# Predictions of a model fitted to DFT (not calculations)

crystal; space group; case; theory; ionization potential [eV]
KGeIO₆ (0001); P312; -; ML-r²SCAN+rVV10; 5.42
Li₅Ca₅As₂P₃O₂₀ (101̄0); P6₃/m; -; ML-r2SCAN; 5.79
LiAsO₃ (110); Fd3̄m; -; ML-r2SCAN; 7.77
K₅SnBi₃ (101); P2₁/c; -; ML-r2SCAN; 2.58
CdAl₄Sb₄S (011̄8); R3m; -; ML-r²SCAN+rVV10; 5.19
BaCa2Mg3F12; P21; (10-1) surface; ML-r2SCAN; 8.22
LiCaNMoO₆ (010); Pna2₁; -; ML-r2SCAN; 7.11
Na₂Bi₄O₇ (110); C2/c; -; ML-r²SCAN+rVV10; 5.20
BaIr₂P₂ (112̄0); P3₂21; -; ML-r²SCAN+rVV10; 3.47
Li₆Ag₂O₂(O₂)₃ (011̄2); P3m1; -; ML-r²SCAN+rVV10; 5.38
YMgGaGeO6; P21; (100) surface; ML-r²SCAN+rVV10; 6.71
BeSiSb2; I-42d; (110) surface; ML-r2SCAN; 4.93
Sc₂Mo₃O₁₂ (310); C222₁; -; ML-r2SCAN; 8.11
spinel GeNi₂O₄ (310); -; -; ML-r2SCAN; 5.95
PbGe26C27; F-43m; (110) surface; ML-r2SCAN; 5.37
YCuTeSe; P21/c; (11-1) surface; ML-r2SCAN; 4.96